Estimates, from a fitted model

For each compound: ML-estimated Debye θ [K]; ML-estimated formation enthalpy [eV/atom]; ML-estimated nanoindentation hardness [HV]
Mn3Ge2S6: 270 -0.76 270
MgNbSb: 270 -0.42 430
PdMn<sub>6</sub>Sn<sub>6</sub>: 290 -0.17 400
BaNiPrN: 210 -0.71 370
LaAlSb<sub>2</sub>W<sub>3</sub>Au: 240 -0.28 572
Sc<sub>0.98</sub>Y<sub>0.02</sub>Al<sub>3</sub>: 600 -0.48 130
Hf<sub>3</sub>K<sub>4</sub>S<sub>14</sub>: 230 -1.30 190
BHf<sub>2</sub>Ir<sub>6</sub>: 330 -0.87 1100
La3Ni2B2C3: 360 -0.48 785
CaSbPt: 240 -1.01 410
orthorhombic Pd<sub>3</sub>Ag<sub>2</sub>Se<sub>4</sub> (Fddd, #70): 190 -0.26 140
Ni<sub>2</sub>NbZnSb<sub>2</sub>: 300 -0.37 539
LaPt0.36Si1.64: 340 -0.95 595
Sn<sub>2</sub>LaIr<sub>2</sub>: 210 -0.69 500
La0.98Ba0.02Ga2Pd2: 180 -0.83 380
Fe<sub>2</sub>Sr: 250 0.17 330
BiSrCs: 120 -0.84 100
TiO1.2S0.8: 460 -2.50 420
FeMnBaAs<sub>2</sub>: 270 -0.73 340
HfSbPO<sub>3</sub>: 310 -2.43 800
PtLu: 210 -1.18 330
orthorhombic Bi<sub>3</sub>CuCo (Cmmm, #65): 150 0.06 230
Yb<sub>0.25</sub>Mn<sub>0.75</sub>TlCu<sub>4</sub>: 250 -0.03 460
Hf<sub>0.175</sub>Bi<sub>2</sub>Rh<sub>3.325</sub>S<sub>2</sub>: 200 -0.44 350
FeSiRu<sub>2</sub>: 430 -0.37 800
hexagonal Li<sub>0.3</sub>TaSe<sub>0.05</sub>S<sub>1.95</sub> (P6<sub>3</sub>/mmc, #194): 250 -1.27 480
Ba5Sb4: 160 -1.19 160
AlGd: 280 -0.48 330
CoSb<sub>3</sub>As<sub>2</sub>: 290 -0.12 480
LaGeSn5: 200 -0.37 140
YbKO<sub>2</sub>: 370 -3.01 507
Zr<sub>1.98</sub>Hf<sub>0.02</sub>CS: 580 -1.57 900